Values estimated by a neural network for materials that may not exist

With ML-r2SCAN+rVV10 shifted to the HSE06 gap, we obtain for tetragonal Ba2ThSe4 [I4/mmm] a refractive index at 589 nm (E ⊥ c) of 2.61.
Calculations on rhombohedral Ra4HfGaMo3S6O8 [R3m] with ML-r2SCAN+U shifted to the HSE06 gap yield a refractive index at 589 nm (E ⊥ c) of 2.75.
With ML-r2SCAN+U shifted to the HSE06 gap, we obtain for rhombohedral K12ZnNi3As18O2 [R3m] a refractive index at 589 nm (E ⊥ c) of 3.01.
Calculations on rhombohedral K2MgCd3HgCl12 [R-3m] with ML-r2SCAN+rVV10 shifted to the HSE06 gap yield a refractive index at 589 nm (E ⊥ c) of 1.76.
With ML-r2SCAN shifted to the HSE06 gap, we obtain for FrRb3Li2Cr2H12 [P3121] a refractive index at 589 nm (E ⊥ c) of 1.75.
Calculations on tetragonal CaAgSF [P4/nmm] with ML-r2SCAN shifted to the HSE06 gap yield a refractive index at 589 nm (E ⊥ c) of 2.40.
With ML-r2SCAN+rVV10 shifted to the HSE06 gap, we obtain for tetragonal ordered NaIn0.5Al0.5S2 [I-4] a refractive index at 589 nm (E ⊥ c) of 2.14.
Calculations on trigonal Sn2Bi2Te4S [P-3m1] with ML-r2SCAN+rVV10 shifted to the HSE06 gap yield a refractive index at 589 nm (E ⊥ c) of 5.78.